Estimated by a model fitted to DFT

## zinc tungstate (110) [P2/c] deposited on NaTmS2 (0001) [R-3m]
ML-predicted r²SCAN+rVV10 results
work of separation: 0.64 J/m²

## osmium (10-10) [P6_3/mmc] deposited on Ti3B4 (001) [Immm]
ML-predicted r²SCAN+rVV10 results
work of separation: 4.77 J/m²

## Pm-3m HoTl(100) on Fd-3m NdPt2(100)
ML-predicted r²SCAN+rVV10 results
work of separation: 3.64 J/m²

## Ta5B6 (010) [Cmmm] deposited on silver (110) [Fm-3m]
ML-predicted r²SCAN+rVV10 results
work of separation: 2.3 J/m²

## silver thioarsenate (010) [Pmn2_1] deposited on calcium tungstate (112) [I4_1/a]
ML-predicted r²SCAN+rVV10 results
work of separation: 0.52 J/m²

## tin (110) [I4_1/amd] deposited on Ti3Se4 (10-10) [P6_3/m]
ML-predicted r²SCAN+rVV10 results
work of separation: 1.17 J/m²

## Cr(110) on Sc2Si2O7(110) (thortveitite structure)
ML-predicted r²SCAN+rVV10 results
remark: this method failed a lab check: a work of adhesion's change between two substrates
work of separation: 1.33 J/m²

## mercuric fluoride (110) [Fm-3m] deposited on calcium stannate (010) [Pnma]
ML-predicted r²SCAN+rVV10 results
work of separation: 1.71 J/m²

## LaGa2 (0001) [P6/mmm] deposited on SrAg5 (0001) [P6/mmm]
ML-predicted r²SCAN+rVV10 results
work of separation: 2.01 J/m²

## F-43m Li2AgSb(100) on Imm2 SrSi6N8(100)
ML-predicted r²SCAN+rVV10 results
work of separation: 1.45 J/m²

## Ba3SnO (110) [Pm-3m] deposited on aluminum (110) [Fm-3m]
ML-predicted r²SCAN+rVV10 results
work of separation: 1.12 J/m²

## ytterbium (111) [Fm-3m] deposited on Sc5Si3 (0001) [P6_3/mcm]
ML-predicted r²SCAN+rVV10 results
work of separation: 1.88 J/m²

## Ta2GaC (0001) [P6_3/mmc] deposited on yttrium disilicide (001) [I4_1/amd]
ML-predicted r²SCAN+rVV10 results
work of separation: 4.27 J/m²

## V3B2 (201) [P4/mbm] deposited on Zr3Al3C5 (0001) [P6_3/mmc]
ML-predicted r²SCAN+rVV10 results
work of separation: 3.04 J/m²

## HoRh (111) [Pm-3m] deposited on cadmium sulfide (0001)B [P6_3mc]
ML-predicted r²SCAN+rVV10 results
remark: this method failed a lab check: work of separation
work of separation: 2.38 J/m²

## silver oxide (100) [Pn-3m] deposited on yttrium tantalate (001) [P2/c]
ML-predicted r²SCAN+rVV10 results
work of separation: 1.07 J/m²

## Pnnm PtO2(010) on I41/amd YPO4(100)
ML-predicted r²SCAN+rVV10 results
work of separation: 0.41 J/m²

## Pnnm OsP2(101) on Fm-3m GeTe(100)
ML-predicted r²SCAN+rVV10 results
work of separation: 1.69 J/m²

## I4/m Nb21S8(100) on P-3m1 TiTe2(0001)
ML-predicted r²SCAN+rVV10 results
work of separation: 1.44 J/m²

## trititanium aluminide (0001) [P6_3/mmc] deposited on PaAs (100) [Fm-3m]
ML-predicted r²SCAN+rVV10 results
work of separation: 2.88 J/m²

## dimolybdenum nitride (101) [I4_1/amd] deposited on palladium monogermanide (101) [Pnma]
ML-predicted r²SCAN+rVV10 results
work of separation: 3.88 J/m²

## silver bromide (100) [Fm-3m] deposited on cesium auride (100) [Pm-3m]
ML-predicted r²SCAN+rVV10 results
work of separation: 0.63 J/m²

## Pm-3m NiAl(110) on Fddd RuGa2(001)
ML-predicted r²SCAN+rVV10 results
remark: this method failed a lab check: work of separation
work of separation: 3.39 J/m²

## Hf3AlN (001) [Cmcm] deposited on titanium diboride (10-11) [P6/mmm]
ML-predicted r²SCAN+rVV10 results
work of separation: 3.69 J/m²